# Values estimated by a neural network (not first-principles results)

Within ML-r2SCAN+rVV10 with HSE06 band edges, monolayer ZrS3 on Tl(0001) (remark: this method failed a lab check) is found to have a Schottky barrier height for electrons of 0.0 eV.
Within ML-r2SCAN+rVV10 with HSE06 band edges, 1L PtTe2 contacted by IrO2 (110) (remark: this method failed a lab check) is found to have a Schottky barrier height for electrons of 0.8 eV.
1L MoS2 contacted by VN (100) was studied in ML-r2SCAN+rVV10 with HSE06 band edges (remark: this method failed a lab check), where its Schottky barrier height for electrons equals 0.2 eV.
Within ML-r2SCAN+rVV10 with HSE06 band edges, 1L BiOBr contacted by Au (110) (remark: this method failed a lab check) is found to have a Schottky barrier height for electrons of -0.3 eV.
Within ML-r2SCAN+rVV10 with HSE06 band edges, 1L PtTe2 contacted by CoSi2 (110) (remark: this method failed a lab check) is found to have a Schottky barrier height for electrons of 0.9 eV.
monolayer phosphorene on Ca2N was studied in ML-r2SCAN+rVV10 with HSE06 band edges (remark: this method failed a lab check), where its Schottky barrier height for electrons equals 0.3 eV.
Within ML-r2SCAN+rVV10 with HSE06 band edges, 1L α-In2Se3 (octahedral In down) contacted by HfTe2 (remark: this method failed a lab check) is found to have a Schottky barrier height for electrons of -0.2 eV.
monolayer GeSe on AuIn2(111) was studied in ML-r2SCAN+rVV10 with HSE06 band edges (remark: this method failed a lab check), where its Schottky barrier height for electrons equals 0.8 eV.
1L WSi2N4 contacted by NiTe2 was studied in ML-r2SCAN+rVV10 with HSE06 band edges (remark: this method failed a lab check), where its Schottky barrier height for electrons equals 1.6 eV.
Within ML-r2SCAN+rVV10 with HSE06 band edges, 1L PdSe2 contacted by Ni (111) (remark: this method failed a lab check) is found to have a Schottky barrier height for electrons of 1.0 eV.
1L MoSSe (S side down) contacted by V (110) was studied in ML-r2SCAN+rVV10 with HSE06 band edges (remark: this method failed a lab check), where its Schottky barrier height for electrons equals 0.8 eV.
1L PdSe2 contacted by Co (10-10) was studied in ML-r2SCAN+rVV10 with HSE06 band edges (remark: this method failed a lab check), where its Schottky barrier height for electrons equals 1.1 eV.
Within ML-r2SCAN+rVV10 with HSE06 band edges, 1L arsenene contacted by Pt (100) (remark: this method failed a lab check) is found to have a Schottky barrier height for electrons of 0.9 eV.
Within ML-r2SCAN+rVV10 with HSE06 band edges, monolayer antimonene on HfTe2 (remark: this method failed a lab check) is found to have a Schottky barrier height for electrons of 1.4 eV.
Within ML-r2SCAN+rVV10 with HSE06 band edges, 1L BiOBr contacted by Ti (10-10) (remark: this method failed a lab check) is found to have a Schottky barrier height for electrons of -0.6 eV.
1L PdSe2 contacted by Ir (111) was studied in ML-r2SCAN+rVV10 with HSE06 band edges (remark: this method failed a lab check), where its Schottky barrier height for electrons equals 1.1 eV.
Within ML-r2SCAN+rVV10 with HSE06 band edges, 1L SnS contacted by graphite (remark: this method failed a lab check) is found to have a Schottky barrier height for electrons of 1.6 eV.
Within ML-r2SCAN+rVV10 with HSE06 band edges, 1L GaS contacted by ZrC (100) (remark: this method failed a lab check) is found to have a Schottky barrier height for electrons of 0.4 eV.
Within ML-r2SCAN+rVV10 with HSE06 band edges, monolayer ZrNCl on Cr(100) (remark: this method failed a lab check) is found to have a Schottky barrier height for electrons of -0.2 eV.
1L SnO contacted by MoSi2 (110) was studied in ML-r2SCAN+rVV10 with HSE06 band edges (remark: this method failed a lab check), where its Schottky barrier height for electrons equals 1.6 eV.
Within ML-r2SCAN+rVV10 with HSE06 band edges, 1L h-BN contacted by HfTe2 (remark: this method failed a lab check) is found to have a Schottky barrier height for electrons of 3.8 eV.
1L PdSe2 contacted by PtTe2 was studied in ML-r2SCAN+rVV10 with HSE06 band edges (remark: this method failed a lab check), where its Schottky barrier height for electrons equals 0.8 eV.
1L ZrS2 contacted by Sb (0001) was studied in ML-r2SCAN+rVV10 with HSE06 band edges (remark: this method failed a lab check), where its Schottky barrier height for electrons equals 0.3 eV.